Machine-learned estimates follow: all values approximate what the named method would give, and none is a calculation or measurement. Some random noise has been added.

Next is an extra vanadium atom between lattice sites attached to a cluster of one Be substituted next to a vacancy in Ge (remark: all defects neutral), where ML-HSE06 puts the binding energy of the added interstitial at 3.0 eV.
The ML-HSE06 number for the E$_b$ (positive if bound) for neutral defects of the complex formed by an oxygen interstitial defect and strontium at a substitutional site in elemental silicon is 1.8 eV.
For nitrogen at an interstitial site bound to a vacancy with one B on neighbouring lattice sites in diamond-cubic germanium, the ML-HSE06 interstitial detachment energy (cost of moving the added interstitial far from the cluster, all species neutral) is about 3.4 eV.
This section concerns a pair made of interstitial zirconium and substitutional sulfur in diamond-cubic Ge (Fd-3m), whose binding energy (positive if they attract) (between neutral defects) in ML-HSE06 is 2.3 eV.
Next is a single As2BeV defect in diamond-cubic Ge (Fd-3m), where ML-HSE06 puts the cluster binding energy (isolated neutral vacancy and dopants minus the neutral cluster) at about 3.8 eV.
